crystal  space group  case  functional  remark  result
Ni4SnSb6O16  P4/m, No. 83  -  ML-r2SCAN+U  -  estimated band gap 2.05 eV
Ag2CdSnTe3Se  Cm, No. 8  -  ML-HSE06  -  estimated band gap 0.59 eV
In2GaI3  Immm, No. 71  -  ML-r2SCAN+rVV10  -  formation energy from the elements -0.42 eV atom⁻¹
SrCuS2  P3_121, No. 152  -  ML-r²SCAN  without LO-TO splitting  maximum zone-center phonon frequency (no LO-TO splitting) 349 cm-1
Nb2Tc3Ga  C2  (001) surface  ML-r²SCAN  -  electron work function 4.32 eV
MgCd4Te5  I-4m2  N on Te's site  ML-r2SCAN+rVV10 with HSE06 band edges  further charges may be stable  acceptor ionization energy (-1/0) 0.07 eV
TlLaW2O8  C2/c, No. 15  -  ML-r2SCAN+rVV10  -  formation energy from the elements -2.62 eV atom⁻¹
NaTmS2  I-42d, No. 122  -  ML-r2SCAN+rVV10  -  formation energy from the elements -2.01 eV atom⁻¹